All results below come from a machine-learned surrogate that estimates what the named method would give; none is a calculation or measurement. Some random noise has been added.

The table lists the estimated HSE06 total binding energy (fully separated minus clustered, neutral charge states throughout) for a dopant-vacancy complex of composition SnSV in germanium as 2.8 eV.
In the estimated HSE06 description of an interstitial N atom as a nearest neighbour of a single Na atom replacing Si in SiGe (F-43m), the complex binding energy (sum of the two neutral formation energies minus that of the neutral pair) is 1.56 eV.
[estimated r2SCAN] The relaxed interfacial work of separation for LiAlO2(100) (γ-LiAlO2 structure) coated with Ru(0001), with C at a dose of 1.4e15 cm^-2 at the boundary (remark: not checked against measurements) is 0.1 J/m².
Checked the estimated HSE06 binding energy (drop in energy from two distant neutral defects to one neutral pair) for a pair of adjacent defects in Ga2O3 (C2/m) comprising substitutional Ba on the Ga site and the Si_Ga substitutional defect and got 3.2 eV.
For reference, the estimated r2SCAN+rVV10 relaxed adhesion energy (work per area to split the interface, minimized over which surface keeps the impurity) for CuAu(101)/SiC(11-20) (4H structure) with Mn at a dose of 6.5e14 cm^-2 between film and substrate (remark: this method failed its lab check) is about 2.9 J/m2.
For a system consisting of a single Pd atom replacing Si directly beside C on the Ge sublattice in SiGe (F-43m), the estimated HSE06 neutral complex binding energy is 0.30 eV.
Going by estimated HSE06, the neutral-pair binding energy for a complex of B at a site normally held by In and Nb occupying one Ga site at nearest-neighbour separation in InGaAs2 should be about 0.43 eV.
System: a pair of adjacent defects in bulk 2H-WSe2 comprising substitutional Re on the W site and an extra Mn atom between lattice sites; functional: estimated HSE06; pair dissociation energy (energy needed to split the neutral pair into isolated neutral defects): 1.56 eV.
Note on the nearest-neighbour pair of an extra Cl atom between lattice sites and substitutional Cr in Si: pairing energy (isolated neutral defects minus neutral pair, positive if bound) with estimated HSE06 is about 1.9 eV.
Using estimated r2SCAN, we find that the bulk-to-interface segregation energy for As on the Si sublattice at the junction of Ni2B and Si(111) (remark: an idealized interface) is -0.62 eV.
Method: estimated r2SCAN; property: segregation energy per atom (most stable interface position minus a position inside the semiconductor); structure: a single F interstitial placed at the ScGe (CrB type)-on-Si(001) interface (remark: an idealized interface); value: -2.2 eV.
Checked the estimated r2SCAN work of adhesion (energy per area to part the interface into relaxed surfaces, leaving the impurity where the energy is lower) for the interface between Au(001) and IrO2(100) (rutile structure) containing 8.3e14 Mn atoms per square centimetre (remark: not checked against measurements) and got 1.4 J/m2.
The estimated r2SCAN number for the interface segregation energy (referenced to the dopant inside the semiconductor, negative if the best interface site attracts it) of the Cu_i defect placed at the CaSi-on-SiGe(001) interface (remark: an idealized interface) is about -1.3 eV.
